Values estimated by a neural network for known or invented materials (not simulated directly)

compound  symmetry  functional  remark  result
RbBaCBrO7  P-1, no. 2  ML-HSE06  without LO-TO splitting  top zone-centre optical mode 1348 cm-1
HgZnTi2O6  R3, no. 146  ML-r²SCAN  -  E_form -2.35 eV atom⁻¹